Estimates, from a fitted model

For each compound: ML-estimated direct gap [eV]; ML-estimated band gap [electron-volts]; ML-estimated thermal conductivity λ [W/(cm K)]
ClNPb (R-3m, rhombohedral) = 3.25 2.76 0.0125
Si0.2C0.8 = 5.12 3.55 4.02
Ge2STe = 1.04 0.85 0.0102
As3B2Ce = 1.09 0.68 0.121
Ge0.3Sn0.7O = 2.60 1.39 0.0355
BrLaS = 3.76 3.67 0.0109
CuBiS2O8 = 2.75 2.51 0.0160
BiGd4O9Sb = 3.60 3.21 0.0106
Ge2Mg5N6 = 3.94 3.51 0.093
manganese erbium copper sulfide MnErCuS3 = 2.19 2.17 0.0133
Hf0.94Ge0.06Se2 = 1.64 1.16 0.0400
SnS0.93Se0.07 = 1.27 1.09 0.0113
BiO13P2Sr4Ta = 4.34 3.56 0.0103
Ag2Eu3Se8Si2 (I-43d, cubic) = 2.12 2.20 0.0078
barium lithium thulium selenide BaLiTmSe3 = 2.83 2.72 0.0147
CuNbCr2O8 = 1.41 1.20 0.0281